ML-HSE06 with spin–orbit coupling predicts that the Cd$_{0.5}$Mg$_{0.5}$S$_{0.4375}$Se$_{0.5625}$/Hg$_{0.0625}$Zn$_{0.9375}$S$_{0.125}$Te$_{0.875}$ heterojunction on Zn$_{0.0625}$Mg$_{0.9375}$Se(001) (remark: this method failed a lab check) has an electron barrier from the first layer into the second of 0.61 eV.
ML-hybrid DFT (HSE06) gives Si vacancy in Li2MgSiTe4 (space group I-42m) (remark: further charges may be stable) a transition level above valence band (0/-1) of 1.58 eV.
ML-DFT (r2SCAN) predicts that a neutral missing oxygen atom in indium neptunium oxide In$_{3}$Np$_{8}$O$_{17}$ (space group C2/m) (O-rich) has a formation energy of 5.18 eV.
ML-r2SCAN+rVV10 predicts that Ba2Sr2MoWO12 (space group P21/c) has a mean electron effective mass of 8.2 m_e.
ML-vdW-DF-cx predicts that the hafnium boride Hf$_{2}$B (space group R$\bar{3}$m) has a predicted band gap of 0.00 eV.
ML-r2SCAN with hybrid band edges gives the interface between amorphous La$_{2}$Sr$_{2}$O$_{5}$ and ML WSe$_{2}$ (remark: a learned potential made the glass; this method failed a lab check) an electron barrier of 2.82 eV.
ML-r2SCAN+rVV10 predicts that amorphous Zr48Si35B17 at 2.290 g/cm³ (remark: a learned potential made the glass) has a Young's modulus of 148 GPa.
an ML model of a dielectric-dependent hybrid with spin–orbit coupling gives the β-Al$_{0.25}$In$_{0.5}$Ga$_{1.25}$O$_{3}$/β-Al$_{1.5}$Ga$_{0.5}$O$_{3}$ heterojunction on β-Al$_{0.25}$In$_{0.25}$Ga$_{1.5}$O$_{3}$(010) (remark: this method failed a lab check) an electron barrier from the first layer into the second of 1.67 eV.
ML-DFT (r2SCAN) predicts that RhPtAg (space group P4/nmm) has a bulk modulus of 194 GPa.
ML-DFT (r2SCAN) gives the chromium silver sulfide CrAg$_{3}$S$_{3}$ (space group P2$_{1}$2$_{1}$2$_{1}$) an electronic permittivity of 9.5.
ML-hybrid DFT (HSE06) predicts that SO2ClF (space group C2221) has an electronic permittivity of 2.23.
ML-DFT (r2SCAN) predicts that LiY(NH$_{2}$)$_{4}$ (space group I$\bar{4}$2m) has a mean electron effective mass of 0.50 m_e.